Estimates from a network trained on simulations for real and hypothetical materials.

ML-r2SCAN+rVV10 run on HgLa2Pt (R3m) finished: energy width ΔE of the hyperbolic window = 0.000 eV
ML-r²SCAN run on Co3Fe2Sn (P-3m1) finished: ε2 at 5 eV excluding the intraband (Drude) term = 6.48
ML-r2SCAN+rVV10 shifted to the HSE06 gap run on C16H15KClN3 (P-1) finished: RI (long-wavelength limit) = 1.79
ML-r2SCANh run on NbMnW2O8 (P2/c) finished: energy of the lowest non-ferromagnetic order relative to the ferromagnetic state = -11 meV per magnetic atom
ML-r2SCAN, of the electrons alone, at long wavelengths run on CaLiP (P6_3/mmc) finished: refraction index = 2.69
ML-r2SCAN+U run on CaCdMg14O16 (Pmmm) finished: zero-point energy = 69.0 meV per atom
ML-r²SCAN run on Ca8GeMg2 (C2/m) finished: plasma frequency along the direction where it is highest = 2.56 eV
ML-r2SCAN+rVV10 run on a-Si19.8B8Zn5.3Ca5O61.9 (remark: a learned potential made the glass) finished: average bond length = 1.783 Å